Predictions of a model fitted to DFT for possibly hypothetical materials (not first-principles results).

Calculations on Zr₂Ni (211)/CaMg₂Sb₂ (0001) with ML-r2SCAN+rVV10 with HSE06 band edges (remark: this method failed a lab check) yield an electron barrier of 0.43 eV.
With ML-r2SCAN+rVV10 with HSE06 band edges, we obtain for P63/mmc Ti2InN(0001) on R-3m B(10-11) (remark: this method failed a lab check) an electron barrier of 1.17 eV.
Calculations on Fm-3m HfN(100) on P-3m1 Mg3Sb2(10-11), fit 2 with ML-r2SCAN+rVV10 with HSE06 band edges (remark: this method failed a lab check) yield an electron barrier of -0.24 eV.
Calculations on HfTe₃ (001)/CuBS₂ (101) with ML-r2SCAN+rVV10 with HSE06 band edges (remark: this method failed a lab check) yield an electron barrier of 2.15 eV.